| compound | method | remark | W$_{sep}$ [J/m²] |
|---|---|---|---|
| bilayer of AcTe$_{2}$I | ML-r2SCAN+rVV10 | this method failed a lab check | 0.282 |
| bilayer of ScCuP$_{2}$Se$_{6}$ | ML-r2SCAN+rVV10 | this method failed a lab check | 0.265 |
| bilayer of CoSbTe$_{3}$ | ML-r2SCAN+rVV10 | this method failed a lab check | 0.423 |
| bilayer of HfTeS | ML-r2SCAN+rVV10 | this method failed a lab check | 0.278 |
| bilayer Fe2BiTe2 | ML-r2SCAN+rVV10 | this method failed a lab check | 0.371 |
| bilayer of NbIrSe$_{4}$ | ML-r2SCAN+rVV10 | this method failed a lab check | 0.352 |
| bilayer of As$_{2}$SbO$_{5}$(OH) | ML-r2SCAN+rVV10 | this method failed a lab check | 0.275 |
| bilayer of ZrGeTe$_{4}$ | ML-r2SCAN+rVV10 | this method failed a lab check | 0.347 |
| bilayer of TeSe$_{2}$Cl$_{2}$ | ML-r2SCAN+rVV10 | this method failed a lab check | 0.245 |
| bilayer of PdSSe | ML-r2SCAN+rVV10 | this method failed a lab check | 0.408 |
| bilayer GaGeS | ML-r2SCAN+rVV10 | this method failed a lab check | 0.253 |
| bilayer of AlS | ML-r2SCAN+rVV10 | this method failed a lab check | 0.225 |
| bilayer W2PdSe6 | ML-r2SCAN+rVV10 | this method failed a lab check | 0.347 |
| bilayer of PtS | ML-r2SCAN+rVV10 | this method failed a lab check | 0.544 |
| bilayer of Li$_{2}$WS$_{4}$ | ML-r2SCAN+rVV10 | this method failed a lab check | 0.179 |
| bilayer YSe3 | ML-r2SCAN+rVV10 | this method failed a lab check | 0.372 |